According to ML-r2SCAN with HSE06 band edges, the N<sub>O</sub> defect in Cu<sub>2</sub>InGaO<sub>4</sub> [P-3m1] (remark: further charges may be stable) has a (0/+) donor level above the valence band of 0.03 eV.

According to ML-hybrid DFT (HSE06), Sr2HfIrO6 [I4/m] has an estimated VBM–CBM gap of 0.32 eV.

At the ML-DFT (r2SCAN) level, Rb<sub>2</sub>TeOF<sub>4</sub> [Cmcm] (remark: without LO-TO splitting) shows a top zone-centre optical mode of 825 cm-1.

At the ML-HSE06 + SOC level, an In<sub>0.3125</sub>Ga<sub>0.6875</sub>As/In<sub>0.375</sub>Ga<sub>0.625</sub>P heterostructure grown on GaAs<sub>0.9375</sub>P<sub>0.0625</sub>(001) (remark: this method failed a lab check) shows a conduction band offset E<sub>c</sub>(In<sub>0.375</sub>Ga<sub>0.625</sub>P) − E<sub>c</sub>(In<sub>0.3125</sub>Ga<sub>0.6875</sub>As) of 0.52 eV.

According to ML-r2SCAN+rVV10 with HSE06 band edges, 1L-WSSe (Se side down) in contact with cobalt disilicide (111) (remark: this method failed a lab check) has an electron Schottky barrier of 1.68 eV.

According to ML-DFT (r2SCAN), the (1 1 0) surface of GdFe<sub>2</sub>SnC [Cmcm] has a γ<sub>surf</sub> of 1.64 J/m².

According to ML-r2SCAN+rVV10, 1L-PtTe<sub>2</sub> in contact with tantalum carbide (100) has an energy per unit area to separate the interface into unrelaxed slabs of 0.96 J/m².

At the ML-r2SCAN+rVV10 with HSE06 band edges level, 1L-PtS<sub>2</sub> in contact with rhenium(0001) (remark: this method failed a lab check) shows an electron Schottky barrier of 1.20 eV.

At the ML-DFT (r2SCAN) level, BaGe on AlGaN2(000-1) shows an interfacial energy of 1.46 J/m².

According to ML-r2SCAN+rVV10, rhombohedral PdCoO<sub>2</sub>(01-12)/tetragonal CdZnTe<sub>2</sub>(100) [zincblende (110)] (remark: this method failed a lab check) has an interface separation energy of 0.75 J/m².

According to ML-r2SCAN+rVV10 with HSE06 band edges, monoclinic Zn<sub>3</sub>Mo<sub>2</sub>O<sub>9</sub>(10-2) contacted by orthorhombic Ru<sub>5</sub>Si<sub>3</sub>(010) (remark: this method failed a lab check) has an electron Schottky barrier of 1.50 eV.

According to an ML model of an optimally tuned hybrid with spin-orbit coupling, Be<sub>5</sub>Si<sub>2</sub>BiSe<sub>7</sub>S<sub>4</sub> [I-4m2] has an estimated VBM–CBM gap of 1.32 eV.